# Surrogate-model predictions for materials that may not exist

Calculations on MnZn₂Ni₂Au₄ (Immm, orthorhombic) with ML-r²SCAN yield an interband contribution to ε_2 at 1.5 eV of 24.
With ML-r²SCAN+rVV10, we obtain for Ag2In2Bi (P-1) an interband contribution to ε_2 at 1.5 eV of 35.
Calculations on Ti₄InN₂ (Cmcm, orthorhombic) with ML-r²SCAN yield an interband contribution to ε_2 at 1.5 eV of 24.
With ML-r²SCAN+rVV10, we obtain for Bi2SbSe3 (P-3m1) an interband contribution to ε_2 at 1.5 eV of 11.
Calculations on Sr₂MgNi₃Ge₄ (C2/m, monoclinic) with ML-r²SCAN yield an interband contribution to ε_2 at 1.5 eV of 16.
Calculations on La₇Y₁₄Te₂₄ (I4/mmm, tetragonal) with ML-r²SCAN yield an interband contribution to ε_2 at 1.5 eV of 3.1.
With ML-r²SCAN, we obtain for SrIr₈Zn₄ (I4/mmm, tetragonal) an interband contribution to ε_2 at 1.5 eV of 38.
Calculations on HfPo₂ (P3̄m1, trigonal) with ML-r²SCAN yield an interband contribution to ε_2 at 1.5 eV of 22.
With ML-r²SCAN, we obtain for Y₄PtSe₃ (Cmmm, orthorhombic) an interband contribution to ε_2 at 1.5 eV of 7.
Calculations on Sr₉Y₃ZnSi₆Pd₂ (I4₁md, tetragonal) with ML-r²SCAN yield an interband contribution to ε_2 at 1.5 eV of 16.
With ML-r²SCAN, we obtain for Tm2PdSi3 (P6/mmm) an interband contribution to ε_2 at 1.5 eV of 17.
With ML-r²SCAN+rVV10, we obtain for Mn₆IrO₂ (C2/m, monoclinic) an interband contribution to ε_2 at 1.5 eV of 21.
Calculations on Ba₂Au₃Ag₄Bi (P4̄m2, tetragonal) with ML-r²SCAN yield an interband contribution to ε_2 at 1.5 eV of 24.
With ML-r²SCAN, we obtain for Ta₂MoPt (P4/mmm, tetragonal) an interband contribution to ε_2 at 1.5 eV of 28.
With ML-r²SCAN, we obtain for Zr₆C₅Se (C2/m, monoclinic) an interband contribution to ε_2 at 1.5 eV of 10.
With ML-r²SCAN, we obtain for SrAg₆Al₆ (Immm, orthorhombic) an interband contribution to ε_2 at 1.5 eV of 33.